Estimated by a model fitted to DFT

With ML-predicted r2SCAN+rVV10, we obtain for TaIr3(110) (Pm-3m) on a LaRh2(110) (Fd-3m) substrate an ideal work of separation (W_sep) of 5.09 J/m^2.
With ML-predicted r2SCAN+rVV10, we obtain for PrPt2(100) (Fd-3m) on an In4Se3(010) (Pnnm) substrate (remark: this method failed a lab check: work of separation) an ideal work of separation (W_sep) of 1.53 J/m^2.
With ML-predicted r2SCAN+rVV10, we obtain for YGe3(021) (Cmcm) on a Cs2PtCl6(111) (Fm-3m) substrate (remark: this method failed a lab check: work of separation) an ideal work of separation (W_sep) of 0.36 J/m^2.
Calculations on NiSi2(110) (Fm-3m) on a Ga(111) (Cmce) substrate with ML-predicted r2SCAN+rVV10 yield an ideal work of separation (W_sep) of 1.55 J/m^2.